Output of a DFT surrogate for materials that may not exist (not calculations):

formula	space group	theory	second-order elastic constant C33 [GPa]
Ga2Cu3Ir3	Amm2	ML-r2SCAN	317
Ca2TaIr3	P63/mmc	ML-r2SCAN	280